These notes report only estimates from a machine-learned model of what the named methods would give, not calculations or measurements. Some random noise has been added.

In ML-estimated r2SCAN, the segregation energy per atom (most stable interface position minus a position inside the semiconductor) associated with the N_Si substitutional defect at the interface between Zr5Ge3 (Mn5Si3 type) and SiGe(001) (remark: an idealized interface) is -5.4 eV.
Based on ML-estimated r2SCAN, the interfacial dopant segregation energy for interstitial Na in the interfacial region of Ga/Si(111) (remark: an idealized interface) is estimated at -2.04 eV.
Within the ML-estimated r2SCAN approximation, the energy of segregation (dopant at the optimal interface site minus dopant in the semiconductor) for one Zn atom in an interstitial position at an interface site in the Hf5Ge3 (Mn5Si3 type)/Si(001) stack (remark: an idealized interface) takes the value -2.3 eV.
For a system consisting of the Cl_i defect at the buried interface of Y5Ge3 (Mn5Si3 type)-covered Si(111) (remark: an idealized interface), the ML-estimated r2SCAN segregation energy (best interface site versus semiconductor bulk, negative values favour pile-up) is -5.12 eV.
